Neural-network predictions for materials that may not exist (not first-principles results):

MgAlCrO4 (space group Imma), (101) surface; ML-r2SCAN+U; IP 3.97 eV
Cu$_2$Y$_2$Te$_3$I$_2$ (space group C2), (10$\bar{1}$) face; ML-r2SCAN+rVV10; IP 5.19 eV
Sr2AuSb (space group Fm-3m), (100) surface; ML-r2SCAN+rVV10; IP 3.48 eV
Tl$_2$SrAs$_2$O$_7$ (space group R$\bar{3}$m), (01$\bar{1}$2) face; ML-r2SCAN; IP 6.26 eV
Ga$_3$AsS$_3$ (space group P4$_1$), (110) face; ML-r2SCAN; IP 6.03 eV
AgBi$_2$F$_{12}$ (space group P$\bar{1}$), (010) face; ML-r2SCAN+D4; IP 9.85 eV
Li2Be3P10 (space group R3m), (11-20) surface; ML-r2SCAN+rVV10; IP 4.86 eV
AsPSe$_3$ (space group P2$_1$/c), (102) face; ML-r2SCAN+D4; IP 5.64 eV